ML estimates for real and hypothetical materials

tetragonal InPS4(100)/antifluorite Na2O(110) | ML-r2SCAN+rVV10 with HSE06 band edges | VBO (InPS4 − Na2O): -1.2 eV
R-3c LaAlO3(11-20) on R-3m NaYS2(10-11) | ML-r2SCAN+rVV10 with HSE06 band edges | VBO (LaAlO3 − NaYS2): -1.7 eV
orthorhombic GeSe(100)/orthorhombic LaAsTe(001) | ML-r2SCAN+rVV10 with HSE06 band edges | VBO (GeSe − LaAsTe): -0.5 eV
R-3c Ba3W2O9(01-12) on Ia-3 Lu2O3(100) | ML-r2SCAN+rVV10 with HSE06 band edges | VBO (Ba3W2O9 − Lu2O3): -0.5 eV